Machine-learning estimates for real and hypothetical materials (not simulated directly):

Calculations on OsO2 deposited on diamond (001) with ML-r2SCAN with HSE06 band edges (remark: this method failed a lab check) yield an electron barrier of 4.0 eV.